Estimates, from a fitted model

ML-estimated band gap [electronvolts]
KSnS3 (potassium tin sulfide) is 2.2
In0.6Ga0.12As0.88P0.4 is 0.9
In3Te1.94Se1.06 is 0.56
Ag3IrBrO4 is 1.3
MnPb2S4 (manganese lead sulfide) is 1.1
YbP1.8As1.2H6O6 is 3.3
Bi2GaV6Ba3O18 is 1.2
cubic Ga0.33In0.67P (gallium indium phosphide) (F-43m) is 1.7
Ba11Li3NbSi3O21 is 4.4
Si0.06Ge0.94 is 0.78
Na2.5K2.5Sb3Sn is 0.69
Tl2TeSe3 is 1.1
Mn0.82Fe0.18F2 (manganese iron fluoride) is 6.8
Ca3ZrSe7 (calcium zirconium selenide) is 1.4
Cu2SnAs2Se6 is 1.0
Y2Ge2Se7 is 1.6
trigonal Y0.75Ir5.25In32S21 (yttrium iridium indium sulfide) (P31m) is 1.4
Ge4Bi9P3O29 is 3.5
Br2CoH2O is 3.3
BaNdCuS3 (barium neodymium copper sulfide) is 2.2
Zn4TiHo6Sb6O30 is 3.8
tetragonal CdSc2Se3.1Te0.9 (I-42m) is 1.3
Cd3.9Hg0.1GeS6Fe0.005 is 2.5
FeSbSe4 is 0.77